Estimates, from a fitted model

# ML-estimated longitudinal sound velocity [km/s]
Pr0.05Ce0.95 2.37
Al₃V₅ 7.0
LuPd₀.₉₈Co₀.₀₂Sb [No. 216] 4.14
Ti₃Yb₂Si₄ 6.0
RhAsS4 4.16
La3Zr9Cr3Ga10 4.88